Estimated by a model fitted to DFT

formula; functional; remark; work of separation [J/m²]
C2/m TiO(001)/I4/mcm Ba3SiO5(110); ML-estimated r²SCAN+rVV10; this method failed a lab check: work of separation; 2.01
P213 PdGa(111) on P63mc InN(10-10); ML-estimated r²SCAN+rVV10; this method failed a lab check: work of separation; 2.48
R-3c Ti2O3(01-12)/P3_121 AlPO4(10-10); ML-estimated r²SCAN+rVV10; this method failed a lab check: work of separation; 1.28
Pm-3m BaMoO3(110) on Imma NiFe2O4(100) [spinel (110)]; ML-estimated r²SCAN+rVV10; this method failed a lab check: work of separation; 3.04
I4/m Zr5Te4(100)/Pmc2_1 AlInN2(100) [wurtzite (11-20)]; ML-estimated r²SCAN+rVV10; this method failed a lab check: work of separation; 0.69
I4/mmm NbGa3(101)/Fm-3m Pd(111); ML-estimated r²SCAN+rVV10; -; 4
Fm-3m Au(110)/Pbcn W2C(010); ML-estimated r²SCAN+rVV10; -; 3.25
interface between Bi(0001) and La2SiO5(100); ML-estimated r²SCAN+rVV10; this method failed a lab check: a work of adhesion's change between two substrates; 0.43
interface between Ni(001) and Al-terminated Ti2AlC(0001); ML-estimated r²SCAN+rVV10; this method has passed no lab check, and failed one on pairs that react; 4.68
Fm-3m YB12(111)/Im-3m K(110); ML-estimated r²SCAN+rVV10; -; 1.41
I4_1/amd YSi2(001)/Pnma Sb2S3(100); ML-estimated r²SCAN+rVV10; this method failed a lab check: work of separation; 0.45
Pm-3m Ti3AlC(110)/Immm Sr2PdO3(001); ML-estimated r²SCAN+rVV10; this method failed a lab check: work of separation; 3.09
I4/mcm W2B(101)/R-3m Sr3V2O8(01-12); ML-estimated r²SCAN+rVV10; this method failed a lab check: work of separation; 1.52
Fm-3m Pt(100)/P6/mmm YGa2(10-11); ML-estimated r²SCAN+rVV10; -; 4.54
Fm-3m Rh(100)/R-3c LaCuO3(11-20); ML-estimated r²SCAN+rVV10; -; 2.91
P-6m2 TaN(11-20)/Fm-3m Co2MnGa(110); ML-estimated r²SCAN+rVV10; -; 3.75
interface between CuPd(110) and ZnAl2O4(001); ML-estimated r²SCAN+rVV10; this method failed a lab check: a work of adhesion's change between two substrates; 1.32
Pm-3m ScRh3(110)/Pm-3m HoRh(110); ML-estimated r²SCAN+rVV10; -; 3.81
Pnma Ni2Si(100) on Fdd2 Y3Ge5(010); ML-estimated r²SCAN+rVV10; -; 2.83
Pnma CaSnO3(001)/P31c Ge3N4(10-10); ML-estimated r²SCAN+rVV10; -; 2.13
R-3m SrCN2(01-12)/P4/nmm SrTiN2(001); ML-estimated r²SCAN+rVV10; -; 0.61
P4/mbm Nb3B2(100)/Cmcm FeAl6(001); ML-estimated r²SCAN+rVV10; -; 3.74
Fm-3m Co(111)/P-3m1 Sm2O2S(0001); ML-estimated r²SCAN+rVV10; this method failed a lab check: work of separation; 1.72
P2_1/m V2O5(001)/I4_1/amd ScVO4(100); ML-estimated r²SCAN+rVV10; -; 0.46